Estimates for ideal, clean interfaces

Q: What does estimated r²SCAN+rVV10 give for tetragonal Ta2Ni (101)/rhombohedral Ti5Al2C3 (0001)?
A: The work of separation is 4.31 J/m².

Task: estimate the estimated r²SCAN+rVV10 result for orthorhombic Pd7Se4 (010)/TiO2 (101) [P4_2/mnm] (remark: this method failed a lab check: work of separation).
Answer: work of separation 0.8 J/m²

Task: estimate the estimated r²SCAN+rVV10 result for cubic TaC (100)/cubic Pd3Sn (110).
Answer: work of separation 2.58 J/m²

Task: estimate the estimated r²SCAN+rVV10 result for Ba (110) on B-terminated aluminium diboride-structured ZrB2 (0001) (remark: this method has passed no lab check, and failed one on pairs that react).
Answer: work of separation 3.19 J/m²

Task: estimate the estimated r²SCAN+rVV10 result for trigonal Ta2C (0001)/hexagonal ZnO (10-10) (remark: this method failed a lab check: work of separation).
Answer: work of separation 3.37 J/m²

Task: estimate the estimated r²SCAN+rVV10 result for orthorhombic K2Se3 (110)/rhombohedral BaSnF6 (11-20).
Answer: work of separation 0.3 J/m²

Q: What does estimated r²SCAN+rVV10 give for trigonal Ge2Sb2Te5 (0001)/rhombohedral B (01-12)?
A: The work of separation is 2.07 J/m².

Q: What does estimated r²SCAN+rVV10 give for P63/mmc Tb(10-10) on Fm-3m ScAs(100)?
A: The work of separation is 1.98 J/m².

Task: estimate the estimated r²SCAN+rVV10 result for orthorhombic Ru2Si (010)/cubic LaRh2 (110).
Answer: work of separation 3.98 J/m²

Task: estimate the estimated r²SCAN+rVV10 result for tetragonal Gd2BiO2 (101)/tetragonal Nb3B2 (110).
Answer: work of separation 2.65 J/m²

Q: What does estimated r²SCAN+rVV10 give for tetragonal Zr2Si (211)/tetragonal SrZnF4 (101) (remark: this method failed a lab check: work of separation)?
A: The work of separation is 1.87 J/m².

Q: What does estimated r²SCAN+rVV10 give for hexagonal Tm (10-11)/tetragonal Pt2Si (101)?
A: The work of separation is 4.06 J/m².

Q: What does estimated r²SCAN+rVV10 give for cubic HfO2 (111)/cubic Rb2Te (111)?
A: The work of separation is 0.28 J/m².

Q: What does estimated r²SCAN+rVV10 give for monoclinic Nb6C5 (11-1)/cubic C (100) (remark: this method failed a lab check: work of separation)?
A: The work of separation is 3.71 J/m².

Q: What does estimated r²SCAN+rVV10 give for cubic SrTl (100)/cubic NbIr3 (110)?
A: The work of separation is 3.27 J/m².

Q: What does estimated r²SCAN+rVV10 give for rhombohedral Ge4As2Te7 (0001)/rhombohedral CsICl2 (11-20)?
A: The work of separation is 0.23 J/m².

Q: What does estimated r²SCAN+rVV10 give for cubic TaC (100)/orthorhombic BiF3 (010) (remark: this method failed a lab check: work of separation)?
A: The work of separation is 0.9 J/m².

Q: What does estimated r²SCAN+rVV10 give for cubic ZnS (110)/hexagonal MoTe2 (0001)?
A: The work of separation is 0.27 J/m².

Task: estimate the estimated r²SCAN+rVV10 result for SiO2 (100) [I-42d]/cubic Lu2O3 (110).
Answer: work of separation 2.36 J/m²

Q: What does estimated r²SCAN+rVV10 give for cubic MgSe (100)/cubic KNiF3 (100)?
A: The work of separation is 0.75 J/m².

Q: What does estimated r²SCAN+rVV10 give for tetragonal Mo2B (001)/cubic Ac (100)?
A: The work of separation is 2.93 J/m².

Q: What does estimated r²SCAN+rVV10 give for Fm-3m LaSb(100) on Im-3m W(100)?
A: The work of separation is 3.24 J/m².

Q: What does estimated r²SCAN+rVV10 give for Im-3m Cs(110) on Fm-3m ScB12(110)?
A: The work of separation is 1.29 J/m².

Task: estimate the estimated r²SCAN+rVV10 result for cubic ErMg (110)/cubic Pb (111).
Answer: work of separation 1.73 J/m²